ML estimates (not first-principles results):

[ML-DFT (r2SCAN)] Hf4InTiAs2 in #187: predicted band-gap energy = 0.00 eV